Estimates for ideal, clean interfaces

## YRh₂(111) on a TiS₂(0001) substrate
ML-estimated r²SCAN+rVV10 results
remark: this method failed a lab check: work of separation
work of separation W_sep: 2.34 J/m²

## InGaP₂(100) [zincblende (110)] on an AlF₃(112̄0) substrate
ML-estimated r²SCAN+rVV10 results
work of separation W_sep: 0.45 J/m²

## Ti₂O(0001) on a BeSe(110) substrate
ML-estimated r²SCAN+rVV10 results
remark: this method failed a lab check: work of separation
work of separation W_sep: 2.19 J/m²

## P6/mmm YB2(11-20) on P6/mmm VB2(10-11)
ML-estimated r²SCAN+rVV10 results
work of separation W_sep: 3.07 J/m²

## PdSi(011) on an IrGe(011) substrate
ML-estimated r²SCAN+rVV10 results
work of separation W_sep: 3.5 J/m²

## LaZn(110) on a Cu₃NbS₄(110) substrate
ML-estimated r²SCAN+rVV10 results
remark: this method failed a lab check: work of separation
work of separation W_sep: 1.74 J/m²

## P6/mmm SrAg5(11-21) on I4/mmm TiGa3(112)
ML-estimated r²SCAN+rVV10 results
work of separation W_sep: 1.87 J/m²

## Nb₃Sn(100) on a Hf₅Te₄(110) substrate
ML-estimated r²SCAN+rVV10 results
work of separation W_sep: 1.83 J/m²

## TiAl(110) on a Pt₂B(0001) substrate
ML-estimated r²SCAN+rVV10 results
work of separation W_sep: 4.31 J/m²

## NbP(101) on a LuMg(100) substrate
ML-estimated r²SCAN+rVV10 results
work of separation W_sep: 3.69 J/m²

## CaCd₂Sb₂(0001) on an AgCuS(001) substrate
ML-estimated r²SCAN+rVV10 results
work of separation W_sep: 0.99 J/m²

## W₂B(101) on a Nb₅Se₄(110) substrate
ML-estimated r²SCAN+rVV10 results
work of separation W_sep: 2.49 J/m²

## Fm-3m NbN(100) on Pa-3 ZnSe2(100)
ML-estimated r²SCAN+rVV10 results
remark: this method failed a lab check: work of separation
work of separation W_sep: 1.43 J/m²

## GeS(100) on a LiCl(100) substrate
ML-estimated r²SCAN+rVV10 results
work of separation W_sep: 0.27 J/m²

## CaTi₂O₄(001) on a cubic La(100) substrate
ML-estimated r²SCAN+rVV10 results
work of separation W_sep: 1.77 J/m²

## W₂C(010) on a Re(101̄0) substrate
ML-estimated r²SCAN+rVV10 results
work of separation W_sep: 5.5 J/m²

## P63/mmc AlTi4N3(0001) on P-43m Cu3NbS4(110)
ML-estimated r²SCAN+rVV10 results
remark: this method failed a lab check: work of separation
work of separation W_sep: 2.91 J/m²

## Ni₂Si(001) on a PrMg(111) substrate
ML-estimated r²SCAN+rVV10 results
work of separation W_sep: 3.35 J/m²

## Be(0001) on Li3PO4(110) (lithiophosphate structure)
ML-estimated r²SCAN+rVV10 results
remark: this method failed a lab check: a work of adhesion's change between two substrates
work of separation W_sep: 0.54 J/m²

## ScRh₃(110) on a BiAlO₃(112̄0) substrate
ML-estimated r²SCAN+rVV10 results
remark: this method failed a lab check: work of separation
work of separation W_sep: 3.13 J/m²

## Hf₂Si(101) on a Ti₂AlC(0001) substrate
ML-estimated r²SCAN+rVV10 results
work of separation W_sep: 3.83 J/m²

## R32 Ni3S2(21-31) on Cmcm NiB(010)
ML-estimated r²SCAN+rVV10 results
work of separation W_sep: 1.52 J/m²

## Ag₃Sn(001) on a BaSiF₆(112̄0) substrate
ML-estimated r²SCAN+rVV10 results
remark: this method failed a lab check: work of separation
work of separation W_sep: 0.3 J/m²

## I4/mcm Hf2Ge(112) on F-43m AgI(111)B
ML-estimated r²SCAN+rVV10 results
remark: this method failed a lab check: work of separation
work of separation W_sep: 1.21 J/m²